Task: estimate the ML-r2SCAN+rVV10 shifted to the HSE06 gap result for AuPO2 (Cm, #8).
Answer: direct absorption at 589 nm 0.1 per μm

Q: What does ML-r²SCAN give for SnHfCa2Na6O12 (R3, #146)?
A: The estimated least direct gap slope with log volume is -2.45 eV.

Q: What does ML-r2SCAN+rVV10 give for the Ta(111) (Im-3m)/NaCl(100) (Fm-3m) interface?
A: The shortest distance across is 2.74 Å.

Q: What does ML-r²SCAN give for AlRh5Tb2Si2 (P4/mbm, #127)?
A: The reflectance (450 nm) is 43.2 %.

Task: estimate the ML-r²SCAN result for Bi2CuSc5Sb (P4/mmm, #123).
Answer: magnetisation 0.053 T

Task: estimate the ML-r2SCAN+rVV10 result for Na2CeBiSe4 (P2/m).
Answer: distance to the next valence band of its spin 1.417 eV

Task: estimate the ML-r2SCAN+rVV10 shifted to the HSE06 gap result for N14H26CuO20S2 (P-1, #2).
Answer: estimated onset above band gap 0.982 eV

Q: What does ML-r²SCAN give for Cu3HfF8 (Pm-3m)?
A: The interband ε2 (1.5 eV) is 0.147.